Machine-learning estimates, not calculations

crystal & theory & work of separation (WoS) [J/m^2] \\
\hline
Fm-3m BaO(100) on Pm-3m KZnF3(100) & surrogate r2SCAN+rVV10 & 2.25 \\
SrZn2P2(0001)/TaVO5(010) junction & surrogate r2SCAN+rVV10 & 0.61 \\